Estimated by a model fitted to DFT

Q: What does surrogate r²SCAN+rVV10 give for P42/mnm RuO2(101) on Pmmn Cu3Sn(021)?
A: The interface separation energy is 1.47 J/m^2.

Task: estimate the surrogate r²SCAN+rVV10 result for a VTc(110)/B13C2(01-12) junction.
Answer: interface separation energy 4.58 J/m^2

Task: estimate the surrogate r²SCAN+rVV10 result for Fm-3m Ni(111) on Pnma Nb2C(100).
Answer: interface separation energy 3.59 J/m^2

Q: What does surrogate r²SCAN+rVV10 give for a TiSe2(0001)/Ag(111) junction?
A: The interface separation energy is 1.05 J/m^2.

Q: What does surrogate r²SCAN+rVV10 give for an AuSn(10-10)/YCuS2(100) junction (remark: this method failed a lab check: work of separation)?
A: The interface separation energy is 0.57 J/m^2.

Q: What does surrogate r²SCAN+rVV10 give for an Y3Ge5(011)/LiF(100) junction (remark: this method failed a lab check: work of separation)?
A: The interface separation energy is 0.59 J/m^2.

Q: What does surrogate r²SCAN+rVV10 give for a HfMo2(100)/Hf3Te2(001) junction?
A: The interface separation energy is 1.96 J/m^2.

Task: estimate the surrogate r²SCAN+rVV10 result for a PrCd(110)/Sn(100) junction.
Answer: interface separation energy 1.72 J/m^2